Within ML-DFT (r2SCAN), the (001) surface of tetragonal Sn₂Al₃Sr₂Cs₉Sb₁₀ (space group I4/mmm, tetragonal) is found to have an E_vac − E_VBM of 2.17 eV.

The (310) surface of monoclinic ThHfPo₂H₄ (space group C2/m, monoclinic) was studied in ML-r²SCAN+rVV10, where its E_vac − E_VBM equals 4.45 eV.

The (101̄0) surface of hexagonal MoO₃ (space group P6₃, hexagonal) was studied in ML-r²SCAN+U, where its E_vac − E_VBM equals 8.42 eV.

Within ML-DFT (r2SCAN), the (121) surface of orthorhombic PrPO₃ (space group Pnma, orthorhombic) (remark: 4f levels left out) is found to have an E_vac − E_VBM of 5.37 eV.

Within ML-DFT (r2SCAN), the (310) surface of monoclinic ZnGe₄MoAsN₉ (space group C2, monoclinic) is found to have an E_vac − E_VBM of 5.14 eV.

Within ML-r²SCAN+rVV10, the (312̄) surface of monoclinic La₂Si₂O₇ (space group C2/m, monoclinic) is found to have an E_vac − E_VBM of 5.79 eV.

Within ML-DFT (r2SCAN), the (02-21) surface of Pb3CdS4 (space group R-3m) is found to have an E_vac − E_VBM of 4.77 eV.

The (100) surface of tetragonal LuHgAsS₄ (space group I4̄, tetragonal) was studied in ML-r²SCAN+rVV10, where its E_vac − E_VBM equals 6.05 eV.